Surrogate-model predictions

Q: What does estimated r2SCAN+rVV10 give for barium magnesium tungstate (111) [Fm-3m] covered by NdGa2(0001) [P6/mmm] (remark: this method failed a lab check: work of separation)?
A: The work of separation (WoS) is 1.9 J/m2.

Q: What does estimated r2SCAN+rVV10 give for silver(100) [Fm-3m] covered by LaZn5(10-10) [P6/mmm]?
A: The work of separation (WoS) is 2.1 J/m2.

Q: What does estimated r2SCAN+rVV10 give for germanium telluride (110) [Fm-3m] covered by MgCu2(110) [Fd-3m] (remark: this method failed a lab check: work of separation)?
A: The work of separation (WoS) is 1.7 J/m2.

Task: estimate the estimated r2SCAN+rVV10 result for Al(111) on HfN(110) (rock salt structure) (remark: this method has passed no lab check, and failed one on pairs that react).
Answer: interfacial cleavage energy 3.2 J/m2

Q: What does estimated r2SCAN+rVV10 give for OsAl2(001) [I4/mmm] covered by cobalt(111) [Fm-3m] (remark: this method failed a lab check: work of separation)?
A: The work of separation (WoS) is 3.5 J/m2.

Q: What does estimated r2SCAN+rVV10 give for beryllium sulfide (110) [F-43m] covered by rubidium auride (100) [Pm-3m]?
A: The work of separation (WoS) is 0.6 J/m2.

Q: What does estimated r2SCAN+rVV10 give for cobalt aluminide (110)/barium fluoride (111) (remark: this method failed a lab check: a work of adhesion's change between two substrates)?
A: The interfacial cleavage energy is 0.6 J/m2.

Q: What does estimated r2SCAN+rVV10 give for palladium(111)/strontium oxide (110) (remark: this method failed a lab check: a work of adhesion's change between two substrates)?
A: The interfacial cleavage energy is 1.6 J/m2.

Q: What does estimated r2SCAN+rVV10 give for tetraindium triselenide (010) [Pnnm] covered by CuAu3(100) [Pm-3m] (remark: this method failed a lab check: work of separation)?
A: The work of separation (WoS) is 0.9 J/m2.

Task: estimate the estimated r2SCAN+rVV10 result for tin telluride (100) [Fm-3m] covered by yttrium nitride (100) [Fm-3m].
Answer: work of separation (WoS) 0.7 J/m2

Q: What does estimated r2SCAN+rVV10 give for antimony triiodide (0001) [R-3] covered by silicon(111) [Fd-3m]?
A: The work of separation (WoS) is 1 J/m2.

Task: estimate the estimated r2SCAN+rVV10 result for sodium hydride (100) [Fm-3m] covered by titanium monosilicide (110) [Pnma] (remark: this method failed a lab check: work of separation).
Answer: work of separation (WoS) 0.9 J/m2

Q: What does estimated r2SCAN+rVV10 give for LaGa2(0001) [P6/mmm] covered by niobium(110) [Im-3m]?
A: The work of separation (WoS) is 3.4 J/m2.

Task: estimate the estimated r2SCAN+rVV10 result for P42/mnm MoO2(100) on P-6m2 NbN(10-11).
Answer: work of separation (WoS) 3 J/m2

Q: What does estimated r2SCAN+rVV10 give for YZn(100) [Pm-3m] covered by PtSn(10-10) [P63/mmc]?
A: The work of separation (WoS) is 2.7 J/m2.

Task: estimate the estimated r2SCAN+rVV10 result for Pn-3m Cu2O(111) on P-3m1 ZrSe2(0001).
Answer: work of separation (WoS) 0.6 J/m2